Estimated by a model fitted to DFT

According to estimated r2SCAN+rVV10, the Mg(0001)/ZrSi(111) (FeB structure) interface (remark: this method has passed no lab check, and failed one on pairs that react) has an interfacial cleavage energy of 1.82 J/m².